Estimated by a model fitted to DFT

tetragonal TaP(103) on top of scheelite-type CaZnF$_{4}$(112) by ML-predicted r²SCAN+rVV10 (remark: this method failed a lab check: work of separation) -> work of separation W$_{sep}$ 0.73 J/m^2
cubic Fe(110) on top of cubic Mo$_{3}$Ga(110) by ML-predicted r²SCAN+rVV10 -> work of separation W$_{sep}$ 5 J/m^2
C15 YRh$_{2}$(100) on top of AlB2-type YSi$_{2}$(10$\bar{1}$0) by ML-predicted r²SCAN+rVV10 -> work of separation W$_{sep}$ 3.66 J/m^2
rhombohedral PtTe(0001) on top of trigonal Ti$_{2}$O(10$\bar{1}$0) by ML-predicted r²SCAN+rVV10 -> work of separation W$_{sep}$ 2.51 J/m^2
Cmce CoGe2(110) on P4/mmm TiAlN2(001) [rock salt (100)] by ML-predicted r²SCAN+rVV10 -> work of separation W$_{sep}$ 2.81 J/m^2
trigonal ZrSe$_{2}$(0001) on top of hexagonal ZnS(0001)A by ML-predicted r²SCAN+rVV10 -> work of separation W$_{sep}$ 0.15 J/m^2
orthorhombic Ir$_{2}$Si(010) on top of cubic HfB$_{12}$(100) by ML-predicted r²SCAN+rVV10 -> work of separation W$_{sep}$ 4.46 J/m^2
hexagonal Nb$_{3}$Se$_{4}$(11$\bar{2}$0) on top of orthorhombic PdGe(101) by ML-predicted r²SCAN+rVV10 -> work of separation W$_{sep}$ 1.21 J/m^2
rhombohedral Bi(01$\bar{1}$2) on top of monoclinic TiS$_{3}$(10$\bar{1}$) by ML-predicted r²SCAN+rVV10 (remark: this method failed a lab check: work of separation) -> work of separation W$_{sep}$ 0.33 J/m^2
Zr(0001)/Mo-terminated SrMoO$_{3}$(001) (cubic perovskite type) by ML-predicted r²SCAN+rVV10 (remark: this method has passed no lab check, and failed one on pairs that react) -> work of separation W$_{sep}$ 3.74 J/m^2
cubic ScPt(111) on top of cubic YPt$_{3}$(110) by ML-predicted r²SCAN+rVV10 -> work of separation W$_{sep}$ 4.6 J/m^2
AgMg(110)/TaC(001) (rock salt type) by ML-predicted r²SCAN+rVV10 (remark: this method has passed no lab check, and failed one on pairs that react) -> work of separation W$_{sep}$ 1.57 J/m^2
cubic LaSe(100) on top of rhombohedral SrSn$_{2}$As$_{2}$(0001) by ML-predicted r²SCAN+rVV10 -> work of separation W$_{sep}$ 0.72 J/m^2
Pm-3m ScPd3(100) on I41/amd Mo2N(101) by ML-predicted r²SCAN+rVV10 -> work of separation W$_{sep}$ 3.79 J/m^2
bcc Nb(110) on top of orthorhombic TlI(111) by ML-predicted r²SCAN+rVV10 (remark: this method failed a lab check: work of separation) -> work of separation W$_{sep}$ 1.24 J/m^2
hexagonal YB$_{2}$(11$\bar{2}$0) on top of defect chalcopyrite ZnIn$_{2}$Se$_{4}$(100) by ML-predicted r²SCAN+rVV10 (remark: this method failed a lab check: work of separation) -> work of separation W$_{sep}$ 1.44 J/m^2
rhombohedral Ti$_{8}$C$_{5}$(0001) on top of cubic Mo$_{3}$Ge(111) by ML-predicted r²SCAN+rVV10 -> work of separation W$_{sep}$ 4.51 J/m^2
cubic YSb(100) on top of wurtz-stannite Cu$_{2}$MgSiS$_{4}$(010) by ML-predicted r²SCAN+rVV10 (remark: this method failed a lab check: work of separation) -> work of separation W$_{sep}$ 0.49 J/m^2
cubic YIr$_{2}$(111) on top of cubic TmMg(100) by ML-predicted r²SCAN+rVV10 -> work of separation W$_{sep}$ 3.53 J/m^2
hexagonal LaSeF(10$\bar{1}$0) on top of rhombohedral NaYS$_{2}$(10$\bar{1}$4) by ML-predicted r²SCAN+rVV10 -> work of separation W$_{sep}$ 0.67 J/m^2
rutile RuO$_{2}$(100) on top of monoclinic Ga$_{2}$O$_{3}$(100) by ML-predicted r²SCAN+rVV10 (remark: this method failed a lab check: work of separation) -> work of separation W$_{sep}$ 1.09 J/m^2
CsCl-type NdCd(110) on top of D88 Ti$_{5}$Si$_{3}$(10$\bar{1}$1) by ML-predicted r²SCAN+rVV10 -> work of separation W$_{sep}$ 2.5 J/m^2
L12 HfIr$_{3}$(100) on top of monoclinic Al$_{2}$O$_{3}$(100) by ML-predicted r²SCAN+rVV10 (remark: this method failed a lab check: work of separation) -> work of separation W$_{sep}$ 1.76 J/m^2
hexagonal Zr$_{3}$Al$_{3}$C$_{5}$(0001) on top of tetragonal Sn(100) by ML-predicted r²SCAN+rVV10 -> work of separation W$_{sep}$ 2.08 J/m^2
orthorhombic AlO$_{2}$H(100) on top of cubic CsAu(100) by ML-predicted r²SCAN+rVV10 -> work of separation W$_{sep}$ 0.35 J/m^2
monoclinic TaS$_{3}$(10$\bar{2}$) on top of cubic MgAg(100) by ML-predicted r²SCAN+rVV10 -> work of separation W$_{sep}$ 1.62 J/m^2
cubic AcH$_{2}$(111) on top of hexagonal YCu$_{5}$(10$\bar{1}$0) by ML-predicted r²SCAN+rVV10 -> work of separation W$_{sep}$ 1.67 J/m^2
hexagonal MgTe(10$\bar{1}$0) on top of rhombohedral NaHoS$_{2}$(10$\bar{1}$1) by ML-predicted r²SCAN+rVV10 -> work of separation W$_{sep}$ 0.54 J/m^2
rhombohedral PdCoO$_{2}$(01$\bar{1}$2) on top of tetragonal CuGaSe$_{2}$(101) by ML-predicted r²SCAN+rVV10 (remark: this method failed a lab check: work of separation) -> work of separation W$_{sep}$ 1.15 J/m^2
tetragonal AlGaAs$_{2}$(100) [zincblende (110)] on top of orthorhombic Ag$_{2}$SO$_{4}$(011) by ML-predicted r²SCAN+rVV10 -> work of separation W$_{sep}$ 1.63 J/m^2
hexagonal BaAgP(10$\bar{1}$0) on top of cubic ZnSe$_{2}$(100) by ML-predicted r²SCAN+rVV10 -> work of separation W$_{sep}$ 0.87 J/m^2
tetragonal AcOCl(001) on top of trigonal CaZn$_{2}$As$_{2}$(0001) by ML-predicted r²SCAN+rVV10 -> work of separation W$_{sep}$ 0.28 J/m^2